Properties predicted by machine learning

According to ML-r2SCAN with HSE06's shift, amorphous Si50Li32Fe13Mg5 oxide (remark: a learned potential made the glass; this method failed a lab check) has a predicted band gap energy by the Tauc method of 4.83 eV.

At the ML-r2SCAN meta-GGA level, amorphous Zr41Nb17Mo26Cu16 (remark: a learned potential made the glass) shows a formation energy relative to the pure elements of 0.13 eV per atom.

According to ML-r2SCAN+rVV10, a rhombohedral PdCoO2(0001)/tetragonal PrOCl(001) junction (remark: this method failed a lab check) has a work per unit area to separate the interface into two free surfaces of 1.27 J/m^2.

According to ML-r2SCAN meta-GGA, tetragonal Ti9ZnIn2 (P4/mmm) has a predicted VBM–CBM gap of 0.00 eV.

According to ML-r2SCAN meta-GGA, amorphous As39Ga20Se41 (remark: a learned potential made the glass) has a zero-frequency dielectric constant of 13.7.

At the ML-r2SCAN+rVV10 level, amorphous Ge28As10Te34Se28 (remark: a learned potential made the glass) shows a mass density of 4.90 g/cm^3.

According to ML-r2SCAN meta-GGA, amorphous In49W28Sb23 oxide (remark: a learned potential made the glass) has a zero-frequency dielectric constant of 14.5.

According to ML-r2SCAN+rVV10, amorphous 87Sc2O3–13B2O3 (mol%) (remark: a learned potential made the glass) has a Young's modulus (Y) of 131 GPa.

According to ML-r2SCAN+rVV10 with HSE06 band edges, CuAu(101) on KTaO3(110) (cubic perovskite structure) has a barrier height ΦBn of -0.17 eV.

According to ML-r2SCAN meta-GGA, a neutral missing lanthanum atom in monoclinic La4C2N5 (C2/m) (La-rich limit) has a defect formation enthalpy ΔHf of 3.61 eV.

According to ML-r2SCAN+rVV10, amorphous Ge51Si9Te25Se15 (remark: a learned potential made the glass) has a Young's modulus (Y) of 39.1 GPa.

At the ML-r2SCAN+rVV10 level, amorphous Ta91Zr9 oxide (remark: a learned potential made the glass) shows a Young's modulus (Y) of 95 GPa.

At the ML-r2SCAN meta-GGA level, Ti2Ta14NbSi4Te18 (C2/m) shows a modulus of rigidity of 29.2 GPa.

According to ML-r2SCAN+rVV10 with HSE06 band edges, the cubic Tl2PtCl6(100)/tetragonal SnO2(100) heterojunction, coincidence cell 3 has a valence band offset (Tl2PtCl6 relative to SnO2) of 2.11 eV.

According to ML-r2SCAN+rVV10, a cubic KCl(100)/monoclinic Ba3P14(010) junction (remark: this method failed a lab check) has a work per unit area to separate the interface into two free surfaces of 0.19 J/m^2.

At the ML-r2SCAN with HSE06 band edges level, a magnesium atom occupying a sodium lattice site in orthorhombic NaNb3O8 (Cmcm) (at the chemical potential limit most favorable to the defect) (remark: further charges may be stable) shows an E_form (EF at midgap) of -0.65 eV.